Mg at the Y position in YZnAsO (P4/nmm) was studied in ML-DD-RSH-CAM (remark: further charges may be stable), where its E(+1/0) - E_VBM equals 0.01 eV.
bilayer Lu2Te5 (space group 15) was studied in ML-r²SCAN+rVV10 (remark: this method failed a lab check), where its energy per unit area required to separate the layers equals 0.388 J/m2.
C14H11N3O2S (P-1) was studied in ML-r²SCAN+rVV10, where its effective hole mass equals 8.6 m_0.
PtAgAu3 (C2/c) was studied in ML-PBEsol+SOC, where its ρ(300 K) equals 5.1 micro-ohm cm.
CoGa3 on AlGaN2(0001) was studied in ML-r²SCAN with HSE06 band edges (remark: this method failed a lab check), where its φBn equals 1.72 eV.
MoIn31P32 (P-43m) (at 300 K) was studied in ML-r²SCAN+rVV10, where its isotope-pure lattice thermal conductivity (LTC) equals 24.5 W/mK.
a film of Ti(0001) on Al-ended LiAlO2(101) was studied in ML-r²SCAN+rVV10 with HSE06 band edges, where its φBn equals 2.33 eV.
Within ML-r²SCAN+rVV10, the (01-12) surface of BaIr2In3 (R-3m) is found to have a work function Φ of 3.26 eV.
Ba9Sc2Hf6O23Br2 (I4/mmm) was studied in ML-DFT-HSE06, where its estimated bandgap energy equals 4.87 eV.
Within ML-r²SCAN+rVV10, a film of CuAu(101) on MoO3(100) (remark: this method failed a lab check) is found to have a reversible work per unit area to separate the interface into two free surfaces of 0.66 J/m2.
a film of Cu3Au(111) on NiGe(111) was studied in ML-r²SCAN+rVV10 (remark: this method failed a lab check), where its reversible work per unit area to separate the interface into two free surfaces equals 2.51 J/m2.
the GaN/amorphous Hf2Tm2S7 interface was studied in ML-r²SCAN with hybrid band edges (remark: a learned potential made the glass; this method failed a lab check; 4f levels left out), where its conduction band offset (Hf2Tm2S7 relative to GaN) equals 0.95 eV.